Neural-network predictions for materials that may not exist.

When CaPt₂ [Fd-3m] is calculated with ML-r²SCAN, quasi-harmonic to first order, the mean linear thermal expansion at 300 K by r2SCAN is 11 10⁻⁶/K.

When Ni3AuAlGe5 [Immm] is calculated with ML-r²SCAN, quasi-harmonic to first order, the mean linear thermal expansion at 300 K by r2SCAN is 14 10⁻⁶/K.

When Ta₁₁Te₄AsS₃ [C2/m] is calculated with ML-r²SCAN+rVV10, quasi-harmonic to first order, the mean linear thermal expansion at 300 K by r2SCAN is 9 10⁻⁶/K.

We ran ML-r²SCAN on Ga₄Se [Pm-3m] and found that its mean linear thermal expansion at 300 K is 26 ppm/K.

When CaZrCu₂ [P4mm] is calculated with ML-r²SCAN, quasi-harmonic to first order, the mean linear thermal expansion at 300 K by r2SCAN is 14 10⁻⁶/K.

We ran ML-r²SCAN, quasi-harmonic to first order on Fe₃AlGe₂ [P6/mmm] and found that its mean linear thermal expansion at 300 K by r2SCAN is 11 10⁻⁶/K.

We ran ML-r²SCAN, quasi-harmonic to first order on Li₃BP₂O₈ [P-1] and found that its mean linear thermal expansion at 300 K by r2SCAN is 13 10⁻⁶/K.

We ran ML-r²SCAN, quasi-harmonic to first order on La₆Mg₁₄Sc₃Zn₁₀Cu [P4/mmm] and found that its mean linear thermal expansion at 300 K by r2SCAN is 16 10⁻⁶/K.

We ran ML-r²SCAN, quasi-harmonic to first order on Ti₄N₃ [P-43m] and found that its mean linear thermal expansion at 300 K by r2SCAN is 6 10⁻⁶/K.

When LaSc₁₄Ir₃ [Cm] is calculated with ML-r²SCAN, quasi-harmonic to first order, the mean linear thermal expansion at 300 K by r2SCAN is 10 10⁻⁶/K.

When FeNiGa [P-3m1] is calculated with ML-r²SCAN, quasi-harmonic to first order, the mean linear thermal expansion at 300 K by r2SCAN is 14 10⁻⁶/K.

We ran ML-r²SCAN on Ti₃Al₄C₆ [R-3m] and found that its mean linear thermal expansion at 300 K is 7 ppm/K.

We ran ML-r²SCAN, quasi-harmonic to first order on trinickel phosphide [Pm-3n] and found that its mean linear thermal expansion at 300 K by r2SCAN is 13 10⁻⁶/K.

We ran ML-r²SCAN on BiCuTeO6 [P2/c] and found that its mean linear thermal expansion at 300 K is 7 ppm/K.

We ran ML-r²SCAN on Co₃Nb₄ [Immm] and found that its mean linear thermal expansion at 300 K is 7 ppm/K.

We ran ML-r²SCAN on Mn₃Mo₂₀B₆ [Fm-3m] and found that its mean linear thermal expansion at 300 K is 6 ppm/K.

We ran ML-r²SCAN, quasi-harmonic to first order on aragonite-type lanthanum borate and found that its mean linear thermal expansion at 300 K by r2SCAN is 11 10⁻⁶/K.

When PtNi₂ [I4/mcm] is calculated with ML-r²SCAN, the mean linear thermal expansion at 300 K is 12 ppm/K.

We ran ML-r²SCAN on TiAl₃PAu₁₀ [Pmmm] and found that its mean linear thermal expansion at 300 K is 16 ppm/K.

When vanadium aluminum carbide [P6₃/mmc] is calculated with ML-r²SCAN, the mean linear thermal expansion at 300 K is 7 ppm/K.

When FeGa2SeS3 [P1] is calculated with ML-r²SCAN, quasi-harmonic to first order, the mean linear thermal expansion at 300 K by r2SCAN is 8 10⁻⁶/K.

We ran ML-r²SCAN+rVV10 on Sb₂MnTe₄ [R-3m] and found that its mean linear thermal expansion at 300 K is 16 ppm/K.

We ran ML-r²SCAN, quasi-harmonic to first order on Ti7BeN10 [C2/c] and found that its mean linear thermal expansion at 300 K by r2SCAN is 10 10⁻⁶/K.

We ran ML-r²SCAN, quasi-harmonic to first order on Zr₆Fe₁₆Tb₇Ge [Fm-3m] and found that its mean linear thermal expansion at 300 K by r2SCAN is 9 10⁻⁶/K.

When ordered K₀.₅Rb₀.₅B₄Te₂N₂ [I4/mmm] is calculated with ML-r²SCAN, the mean linear thermal expansion at 300 K is 12 ppm/K.

When LaFeGePd7 [P2/c] is calculated with ML-r²SCAN, quasi-harmonic to first order, the mean linear thermal expansion at 300 K by r2SCAN is 13 10⁻⁶/K.

When ScCoGe [P-62m] is calculated with ML-r²SCAN, the mean linear thermal expansion at 300 K is 11 ppm/K.

We ran ML-r²SCAN+rVV10, quasi-harmonic to first order on SrGa₂O₃(OH)₂ [P-4m2] and found that its mean linear thermal expansion at 300 K by r2SCAN is 9 10⁻⁶/K.

When PtCo₂B₂ [I4/mmm] is calculated with ML-r²SCAN, quasi-harmonic to first order, the mean linear thermal expansion at 300 K by r2SCAN is 9 10⁻⁶/K.

We ran ML-r²SCAN, quasi-harmonic to first order on Ti₃O₃P₂ [Cmcm] and found that its mean linear thermal expansion at 300 K by r2SCAN is 8 10⁻⁶/K.

When Y₅PtSb₂ [Pnma] is calculated with ML-r²SCAN, the mean linear thermal expansion at 300 K is 11 ppm/K.

We ran ML-r²SCAN, quasi-harmonic to first order on Ir₃In₄ [R-3m] and found that its mean linear thermal expansion at 300 K by r2SCAN is 10 10⁻⁶/K.